Surrogate-model predictions

## potassium hydride (100) covered by praseodymium oxytelluride (101)
estimated r2SCAN+rVV10 results
work of separation: 0.56 J m⁻²

## CuAu (101) covered by technetium (0001)
estimated r2SCAN+rVV10 results
work of separation: 3.76 J m⁻²

## Cmcm VB(010) on Fm-3m Rb2Te(110)
estimated r2SCAN+rVV10 results
remark: this method failed a lab check: work of separation
work of separation: 0.94 J m⁻²

## molybdenum disilicide (001) covered by PdCoO2 (01-12)
estimated r2SCAN+rVV10 results
work of separation: 2.91 J m⁻²